Estimated by a model fitted to DFT

Task: estimate the surrogate r2SCAN+rVV10 result for Pm-3m CoAl(111) on Fm-3m CaF2(111) (remark: this method failed a lab check: work of separation).
Answer: W_sep 1.19 J/m^2

Q: What does surrogate r2SCAN+rVV10 give for F-43m VFeSb(110) on F-43m TiCoSb(100)?
A: The W_sep is 2.71 J/m^2.

Task: estimate the surrogate r2SCAN+rVV10 result for Ru(10-10) on Rh(111).
Answer: W_sep 5.32 J/m^2

Task: estimate the surrogate r2SCAN+rVV10 result for RuAl(110) on Tl2O(0001) (remark: this method failed a lab check: work of separation).
Answer: W_sep 1.49 J/m^2